formula	symmetry	functional	me* (DOS) [m_e]
trigonal TbMgIO6	P312	ML-r²SCAN	0.6
Ca5In2Se8	Imm2	ML-r²SCAN+rVV10	0.3
tetragonal CdBeSe2	I-42d	ML-r²SCAN	0.19
KCeMnWN6	R3m	ML-r²SCAN+U	7
triclinic C33H24N4	P1	ML-r²SCAN+rVV10	7
tetragonal Ca2AcAlO5	I4/mcm	ML-r²SCAN	0.7
B16H13F6Cl5O	P1	ML-r²SCAN+rVV10	3
trigonal BaRe2O8 (barium perrhenate)	P-3m1	ML-r²SCAN	4